Learned estimates of DFT results for materials that may not exist (not simulated directly):

| crystal | space group | case | theory | remark | (0/-) charge transition level above the VBM [eV] |
|---|---|---|---|---|---|
| ordered GaSb0.25P0.75 | P-43m, no. 215 | P on the Ga site (P_Ga) | ML-r²SCAN with HSE06 band edges | further charges may be stable | 1.3 |
| ZnC2O4 | P21/c | N on O's site | ML-r²SCAN with HSE06 band edges | further charges may be stable | 2.0 |
| Ge(CO3)2 | Pa-3, no. 205 | N-on-O substitution (N_O) | ML-HSE | further charges may be stable | 3.0 |
| Mg7TeSe5S | P21/c | Se vacancy | ML-DD-RSH-CAM | further charges may be stable | 3.0 |
| MgCd2Se2S | Cmc21 | P on S's site | ML-r²SCAN+rVV10 with HSE06 band edges | further charges may be stable | 1.0 |
| SrCaSn | Pnma, no. 62 | Co-on-Ca substitution (Co_Ca) | ML-HSE | further charges may be stable | 0.4 |
| KLaTe2 | R-3m, no. 166 | N-on-Te substitution (N_Te) | ML-r²SCAN+rVV10 with HSE06 band edges | further charges may be stable | 0.3 |
| Ba2ZrO4 | I4/mmm | Na on Ba's site | ML-r²SCAN with HSE06 band edges | further charges may be stable | 0.9 |
| Cs2SiS3 | P-1, no. 2 | Au-on-S substitution (Au_S) | ML-r²SCAN+rVV10 with HSE06 band edges | further charges may be stable | 2.3 |
| KLiTe | Pnma, no. 62 | N-on-Te substitution (N_Te) | ML-HSE | further charges may be stable | 1.9 |
| NaAsS2 | C2/c, no. 15 | Na monovacancy (V_Na) | ML-r²SCAN with HSE06 band edges | further charges may be stable | 0.4 |
| RuCr6Ge2O9 | Fm-3m, no. 225 | Eu-on-Cr substitution (Eu_Cr) | ML-r²SCAN with HSE06 band edges | further charges may be stable | 1.3 |